Estimates, from a fitted model

Columns: ML-estimated volume per atom [Å³/atom]; ML-estimated Debye temperature θ_D [K]; ML-estimated enthalpy of formation from the elements [eV/atom]; ML-estimated melting point [kelvin]
AgEuS$_{2}$: 22.0 220 -1.39 1452
Li$_{4}$SiTiNiO$_{7}$: 9.16 667 -2.60 1525
Cs6CrSb3Cl21I3: 33.7 123 -1.41 597
BaCr$_{2}$F$_{8}$: 13.28 329 -3.33 1128
Sb$_{4}$AsF$_{9}$: 17.76 201 -1.96 573
P$_{2}$Rh$_{15}$: 13.61 370 -0.23 1863
AlTl₂SO₄F₃: 15.51 230 -2.23 842
Eu5Sr2As5F: 28.2 230 -1.73 1811